Rough figures, taken from calculations and perturbed at random.

The approximate HSE06 hybrid DFT data give the transition level below conduction band (0/-1) for a B-on-N antisite defect next to an O-on-N substitution in h-BN as about 1.80 eV.
Approximate HSE06 hybrid DFT | a germanium–oxygen divacancy in alpha-quartz GeO$_{2}$ (remark: the host may rearrange around v_Ge–v_O(0); v_Ge–v_O(0) may not be converged; v_Ge–v_O can rearrange into a lower defect) | transition level below conduction band (+1/0) | 3.3 eV
Based on approximate HSE06 hybrid DFT, the transition level below conduction band (+1/0) for substitutional C next to a H interstitial in diamond-cubic Ge (Fd-3m) (remark: at or just beyond a band edge in HSE06) is estimated at about 0.91 eV.
Estimated transition level below conduction band (+1/0) for a Sr-on-La substitution next to an Y-on-La substitution in hexagonal La$_{2}$O$_{3}$ (P-3m1) (remark: the host may rearrange around Sr_La–Y_La(+1)) (approximate HSE06 hybrid DFT): 5.0 eV.
